About these data: all values are estimated by a machine-learned model of the named method and are neither calculated nor measured. Some random noise has been added.

For TiN(001) on pseudobrookite-type Ta3N5(110) with 1/2 ML of Cl between them (remark: not checked against measurements), the relaxed adhesion energy (work per area to split the interface, minimized over which surface keeps the impurity) at the ML-estimated r2SCAN level of theory is 0.24 J/m2.
For the Cu(111)-on-lithium niobate-type LiTaO3(10-10) interface carrying 2.8 S atoms per square nanometre (remark: this method failed a lab check: a work of adhesion's change between two substrates), the ML-estimated r2SCAN+rVV10 interfacial work of separation is 0.83 J/m².
Property: relaxed separation work (lower of the values for leaving the impurity on the film or on the substrate); system: Rh(111)/SrHfO3(001) (orthorhombic perovskite structure) with an amount of F equivalent to 1/2 ML between film and substrate (remark: this method failed a lab check: a work of adhesion's change between two substrates); ML-estimated r2SCAN+rVV10 value: 2.4 J/m2.
Turning to Au(111) on baryte-type BaSO4(100) with an amount of Al equivalent to 2/3 ML where the two meet (remark: this method failed a lab check: a work of adhesion's change between two substrates), the ML-estimated r2SCAN+rVV10 relaxed interfacial work of separation amounts to 0.56 J/m².
Our ML-estimated r2SCAN estimate of the relaxed separation work for Pd(001)/HfO2(-111) (baddeleyite structure) with 0.83 ML of F between film and substrate (remark: not checked against measurements) is 1.3 J/m2.
What does ML-estimated r2SCAN+rVV10 give for the impurity-modified work of separation of a film of Ir(111) on B-type pentoxide-type Nb2O5(110) with 4.1e14 B atoms per square centimetre at the interface (remark: this method failed a lab check: a work of adhesion's change between two substrates)? 2.1 J/m2.
Evaluating the relaxed work of separation (cost per unit area of detaching the film, with the impurity on the more favourable face) for Cd(0001) on ZrO2(101) (tetragonal zirconia structure) with a sheet density of 2.2e14 S atoms per cm² trapped beneath the film (remark: not checked against measurements) with ML-estimated r2SCAN gives about 0.33 J/m².
For the Ag(001)/fluorite-type CoSi2(111) junction incorporating 8.2 atoms/nm² of Cr (remark: this method has passed no lab check, and failed one on pairs that react), we find the ML-estimated r2SCAN+rVV10 work of separation to be about 2.48 J/m2.
The predicted work of separation (relaxed separated slabs minus the joined interface, per unit area, with the impurity on its preferred side) for an overlayer of RuAl(110) on NbB(111) (CrB structure) with C at 1/3 monolayer coverage at the buried interface (remark: not checked against measurements), using ML-estimated r2SCAN, is about 3.3 J/m².
Turning to an interface holding 1/4 ML of Mg between Ru(0001) and Si3N4(10-10) (β-silicon nitride structure) (remark: not checked against measurements), the ML-estimated r2SCAN relaxed film-substrate work of separation amounts to about 2.8 J/m2.
According to ML-estimated r2SCAN, the relaxed work of separation (cost per unit area of detaching the film, with the impurity on the more favourable face) for a layer of Ni(111) on a substrate of ZnAl2O4(001) (spinel structure) with 3.8 C atoms per square nanometre sandwiched between them (remark: not checked against measurements) equals 1.1 J/m².
Question: For a film of Rh(111) on rutile-type OsO2(101) with an amount of Cl equivalent to 0.13 ML at the interface (remark: not checked against measurements), what is the separation energy per unit area (after relaxation, impurity kept on the side that minimizes the energy) in ML-estimated r2SCAN? Answer: 0.9 J/m².
The predicted film-substrate work of separation (including relaxation, with the impurity remaining on the surface where it is more stable) for In(101) on corundum-type Al2O3(0001) with 8.9 atoms of N per square nanometre between them (remark: not checked against measurements), using ML-estimated r2SCAN, is 0.9 J/m2.
The ML-estimated r2SCAN number for the interfacial work of separation of the W(110)/rock salt-type NbC(110) boundary decorated with 7.1e14 atoms/cm² of O (remark: not checked against measurements) is 2.1 J/m2.
